Estimates, from a fitted model

# ML-estimated shear modulus μ [gigapascals]; ML-estimated volume per atom [Å³/atom]; ML-estimated total thermal conductivity [W/(m K)]; ML-estimated highest phonon frequency [cm-1]
Hf₃SiC₂, 134 14.3 28.8 647
SrHo2Al2O7 (I4/mmm), 111 11.2 3.89 761
MgAl₃ (Pm-3m, #221), 28.0 18.0 147 304
ZrNd₂, 19.9 30 9.5 140
Pd3W, 98 14.6 32.5 229
Fe₁.₄₆Co₂.₅₄, 79 11.6 120 285
V10CoAs6P, 82 14.1 2.77 404
B₂PdSe₀.₄O₃.₆, 98 9.9 11.7 1122
YbSi12, 53 19.0 12.8 493